Estimated by a model fitted to DFT

- ZrO2 (P42/nmc), Si migration by the interstitial mechanism, tetragonal, charge 0: ML-estimated DFT-HSE06 migration barrier 1.32 eV